Surrogate-model predictions

When Zn-site Mn complexed with Zn-site Sb (Mn_Zn–Sb_Zn) in ZnGaInO4 (P2/m) (ordered alloy) is calculated with ML-HSE06, the pair binding energy ((Mn_Zn–Sb_Zn)^{1+} formed from Mn_Zn^{0} + Sb_Zn^{1+}, isolated defects minus complex) is 0.12 eV.
When Mg on Ga's site next to Sr on Ga's site in beta-Ga2O3 (C2/m) is calculated with estimated HSE06, the pair binding energy (neutral defects, isolated defects minus complex) is 0.64 eV.
When Cd-site Na complexed with Cd-site W (Na_Cd–W_Cd) in CdTe is calculated with ML-predicted HSE06, the pair binding energy (neutral defects, isolated defects minus complex) is 1.35 eV.
We ran ML-HSE06 on Ga on P's site next to N on P's site in zinc-blende InP (F-43m) and found that its pair binding energy (Fermi level at the valence band maximum, isolated defects minus complex) is 0.36 eV.
When Zr-site Ga complexed with Na at an interstitial site (Ga_Zr–Na_i) in monoclinic ZrO2 is calculated with estimated HSE06, the pair binding energy (Fermi level in the middle of the gap, isolated defects minus complex) is 0.83 eV.
When As on Si's site next to Cu on C's site in 4H-SiC (P63mc) is calculated with ML-HSE06, the pair binding energy (neutral defects, isolated defects minus complex) is 3.17 eV.
We ran surrogate HSE06 on Si-site Na complexed with an O vacancy (Na_Si–V_O) in Si2N2O (Cmc21) and found that its pair binding energy ((Na_Si–V_O)^{2-} formed from Na_Si^{2-} + V_O^{0}, isolated defects minus complex) is 2.75 eV.
We ran estimated HSE06 on Ge-site N complexed with H at an interstitial site (N_Ge–H_i) in zinc blende Si0.5Ge0.5 (ordered alloy) and found that its pair binding energy ((N_Ge–H_i)^{1-} formed from N_Ge^{0} + H_i^{1-}, isolated defects minus complex) is 1.43 eV.
When Ga-site Ge complexed with Li at an interstitial site (Ge_Ga–Li_i) in GaP is calculated with estimated HSE06, the pair binding energy (Fermi level in the middle of the gap, isolated defects minus complex) is -0.39 eV.
We ran ML-HSE06 on Zn-site Nb complexed with Mn at an interstitial site (Nb_Zn–Mn_i) in ZnO and found that its pair binding energy ((Nb_Zn–Mn_i)^{5+} formed from Nb_Zn^{3+} + Mn_i^{2+}, isolated defects minus complex) is -2.11 eV.
We ran ML-HSE06 on As on Ge's site next to Cl on Ge's site in diamond-cubic Ge (Fd-3m) and found that its pair binding energy ((As_Ge–Cl_Ge)^{0} formed from As_Ge^{1+} + Cl_Ge^{1-}, isolated defects minus complex) is 1.33 eV.
When Mo-site Re complexed with Mo-site Ta (Re_Mo–Ta_Mo) in 2H-MoS2 (P63/mmc) is calculated with surrogate HSE06, the pair binding energy (neutral defects, isolated defects minus complex) is 1.37 eV.